Output of a DFT surrogate for materials that may not exist.

[ML-r2SCAN+rVV10 with HSE06 band edges] Ta(110) in contact with LiNbO3(11−20) (lithium niobate structure): n-SBH = 0.8 eV
[ML-r2SCAN+rVV10] amorphous Mg18Se80Te2 (remark: a learned potential made the glass): formation energy relative to the pure elements = -0.3 eV per atom
[ML-DD-r2SCANH with spin-orbit coupling] Hg3Zn2TeSe4 [Imm2]: estimated bandgap energy = 0.4 eV
[ML-DFT-r2SCAN] CrNW2Zn [#123]: free-carrier plasma frequency = 4.2 eV
[ML-DFT-r2SCAN] Ga2La3NbO13Pt2 [#15]: effective mass of electrons = 1.6 m_e
[ML-HSE06 + spin-orbit coupling] junction between Al0.9375Ga0.0625N and In0.25Al0.3125Ga0.4375N, (0001) orientation, at the in-plane lattice constant of Al0.1875Ga0.8125N (remark: this method failed a lab check): valence band offset (Al0.9375Ga0.0625N relative to In0.25Al0.3125Ga0.4375N) = -0.6 eV
[ML-G0W0 with spin-orbit coupling] GeMgO4Zn [#12]: estimated bandgap energy = 5.2 eV
[ML-DFT-r2SCAN] Cl7LiNa2Re [#2]: hole effective mass mh* = 7 m_e
[ML-r2SCAN with hybrid band edges] interface between a-SiCeO4 and InGaAs2 (remark: a learned potential made the glass; this method failed a lab check): CBO (SiCeO4 relative to InGaAs2) = 2.3 eV
[ML-DFT-r2SCAN] CaN8SrV4(0001) surface [#162]: IP = 4.1 eV
[ML-r2SCAN+rVV10 with HSE06 band edges] Ba2ZnAs2(110) with a LiF(100) overlayer: valence band offset (LiF relative to Ba2ZnAs2) = -6.9 eV
[ML-DFT-r2SCAN] GeIrNi(210) surface [#62]: E_ads of H2O (r2SCAN) = -0.7 eV
[ML-r2SCAN+rVV10] Ag2In3RbTe6(710) surface [#12], from the bulk band edges: IP = 4.8 eV
[ML-r2SCAN+rVV10 with HSE06 band edges] TiGa3(112) deposited on RuIn3(100) (remark: this method failed a lab check): n-SBH = 0.2 eV
[ML-r2SCAN+rVV10 with HSE06 band edges] Pt(001) in contact with PbF2(111) (fluorite structure): n-SBH = 3.2 eV
[ML-r2SCAN+rVV10 with HSE06 band edges] Ta(110) on CaMoO4(001) (scheelite structure): n-SBH = 0.6 eV
[ML-r2SCAN with HSE06's shift] amorphous Al89B7Hf4 oxide (remark: a learned potential made the glass; this method failed a lab check): estimated Tauc-plot optical bandgap = 5.9 eV
[ML-r2SCAN+U] CoHfO8Sr4(221) surface [#65]: IP = 4.3 eV
[ML-DFT-HSE06] RbSbSe2(100) surface [#14], from the bulk band edges: IP = 5.0 eV
[ML-r2SCAN+rVV10] Sb7H12 [P-1], (120) surface: IP = 4.8 eV
[ML-DFT-r2SCAN] B8Co9Sc2 [#148]: formation energy per atom = -0.4 eV per atom
[ML-r2SCANh] GaO4V [#152]: static εr = 6.1
[ML-r2SCAN+rVV10 with HSE06 band edges] MgTe(10-10) with a MgTi2O5(110) overlayer: valence band offset (MgTi2O5 relative to MgTe) = -2.8 eV
[ML-r2SCAN with HSE06 band edges] interface between NbAu2 and AlAs(001) (remark: this method failed a lab check): n-SBH = 1.0 eV